| formula | theory | remark | work of adhesion Wad for rigid separation [J/m^2] |
|---|---|---|---|
| RuTi/a-HfSiO4 interface | ML-DFT-r2SCAN | a learned potential made the glass | 2.26 |